Surrogate-model predictions

compound  theory  remark  work of separation [J/m²]
Hf-terminated SrHfO3(101) (orthorhombic perovskite structure)/Na(110) interface  ML-predicted r2SCAN+rVV10  this method failed a lab check: a work of adhesion's change between two substrates  0.8